# Neural-network predictions for real and hypothetical materials (not calculations)

With ML-r2SCAN meta-GGA, we obtain for CaMnAsF in P4/nmm a cohesive energy of 4.42 eV atom⁻¹.
Calculations on Hf3In8Si6B2Mo3 in Pm with ML-r2SCAN meta-GGA yield a cohesive energy of 4.61 eV atom⁻¹.